# Properties predicted by machine learning for known or invented materials

1. Sc6Ge4O17 (space group P2/c): ML-hybrid DFT (HSE06) birefringence 0.032
2. Si3Sn2Se6S4O25 (space group P2/m), at 300 K: ML-DFT (r2SCAN) isochoric heat capacity 1.91 MJ/(m³ K)
3. R-3m MoB2(01-12) on P21 HfZrO4(001) [ferroelectric hafnia (100)]: ML-r²SCAN+rVV10 interface dipole -0.16 eV
4. LiCdYF6 (space group P-31c, #163): ML-DFT (r2SCAN) distance to the next valence band 0.000 eV